Estimated by a model fitted to DFT

Compound & Method & Remark & Work of separation [J/m²] \\
\hline
Pm-3m CuAu3(110) on I-42d CuInS2(101) & ML-estimated r2SCAN+rVV10 & this method failed a lab check: work of separation & 1.54 \\
rhombohedral CaGa₂As₂(10-14)/rhombohedral KNdTe₂(0001) junction & ML-estimated r2SCAN+rVV10 & - & 0.36 \\
orthorhombic TaNi₃(010)/hexagonal BeO(11-20) junction & ML-estimated r2SCAN+rVV10 & this method failed a lab check: work of separation & 2.23 \\
R-3m Y2C(10-14) on I-42d ZnGeP2(110) & ML-estimated r2SCAN+rVV10 & this method failed a lab check: work of separation & 1.98 \\
hexagonal NbSi₂(0001)/cubic Ni(111) junction & ML-estimated r2SCAN+rVV10 & - & 4.49 \\
cubic Ag(100)/tetragonal NiF₂(101) junction & ML-estimated r2SCAN+rVV10 & this method failed a lab check: work of separation & 0.71 \\
tetragonal CuMnAs(100)/hexagonal NdGa₂(10-11) junction & ML-estimated r2SCAN+rVV10 & - & 2 \\
hexagonal TaS₂(0001)/trigonal GaAsO₄(0001) junction & ML-estimated r2SCAN+rVV10 & this method failed a lab check: work of separation & 0.35 \\
tetragonal AgGaTe₂(101)/rhombohedral Ca₂PI(0001) junction & ML-estimated r2SCAN+rVV10 & - & 0.2 \\
orthorhombic AuSn₄(010)/tetragonal Sr₂Nb₅O₉(001) junction & ML-estimated r2SCAN+rVV10 & - & 1.01 \\
Ag(001)/TaN(001) (rock salt type) interface & ML-estimated r2SCAN+rVV10 & this method has passed no lab check, and failed one on pairs that react & 1.75 \\
I-43d Cu15Si4(100) on Fm-3m SrTe(100) & ML-estimated r2SCAN+rVV10 & this method failed a lab check: work of separation & 1.01 \\
cubic NdZn(111)/cubic Ge(111) junction & ML-estimated r2SCAN+rVV10 & this method failed a lab check: work of separation & 2.35 \\
cubic Xe(111)/orthorhombic BaBr₂(001) junction & ML-estimated r2SCAN+rVV10 & - & 0.14 \\
W(110) on LaPO4(001) (monazite structure) & ML-estimated r2SCAN+rVV10 & this method failed a lab check: a work of adhesion's change between two substrates & 1.12 \\
cubic Au(110)/cubic Bi₂Ru₂O₇(100) junction & ML-estimated r2SCAN+rVV10 & - & 1.32 \\
cubic TiRu(100)/hexagonal AuSn(0001) junction & ML-estimated r2SCAN+rVV10 & - & 3.56 \\
Ti(0001) on ZrO2(210) (polar orthorhombic hafnia structure) & ML-estimated r2SCAN+rVV10 & this method failed a lab check: a work of adhesion's change between two substrates & 2.51 \\
Ga(010)/SiO₂(100) (rutile type) interface & ML-estimated r2SCAN+rVV10 & this method failed a lab check: a work of adhesion's change between two substrates & 0.24 \\
hexagonal Hf(10-10)/tetragonal FePt(001) junction & ML-estimated r2SCAN+rVV10 & - & 5.39 \\
tetragonal BaSe₃(101)/cubic GaSb(111)B junction & ML-estimated r2SCAN+rVV10 & - & 0.83 \\
orthorhombic PdSe₂(001)/cubic KTaO₃(100) junction & ML-estimated r2SCAN+rVV10 & - & 0.36 \\
Fm-3m ScS(100) on P42/n Zr3Ge(100) & ML-estimated r2SCAN+rVV10 & - & 1.68 \\
Fm-3m Au(110) on C2/c GdNbO4(110) & ML-estimated r2SCAN+rVV10 & this method failed a lab check: work of separation & 0.87 \\
monoclinic TaSe₃(001)/hexagonal Nb₃S₄(10-10) junction & ML-estimated r2SCAN+rVV10 & - & 1.6 \\
Ba(110)/orthorhombic perovskite-type LaScO₃(001) interface & ML-estimated r2SCAN+rVV10 & this method failed a lab check: a work of adhesion's change between two substrates & 0.8 \\
cubic VN(100)/cubic ScPtSb(100) junction & ML-estimated r2SCAN+rVV10 & this method failed a lab check: work of separation & 1.32 \\
K(110) on Hf-ended SrHfO3(101) (orthorhombic perovskite structure) & ML-estimated r2SCAN+rVV10 & this method failed a lab check: a work of adhesion's change between two substrates & 0.69 \\
cubic TmMg(100)/cubic Ba₃SnO(100) junction & ML-estimated r2SCAN+rVV10 & - & 1.72 \\
hexagonal MoP(0001)/orthorhombic Pd₃B(001) junction & ML-estimated r2SCAN+rVV10 & - & 4.01 \\
hexagonal Ti₅Si₃(10-10)/orthorhombic CaCl₂(010) junction & ML-estimated r2SCAN+rVV10 & this method failed a lab check: work of separation & 1.06 \\
Fm-3m Yb(100) on F-43m AlAs(100) & ML-estimated r2SCAN+rVV10 & this method failed a lab check: work of separation & 1.79 \\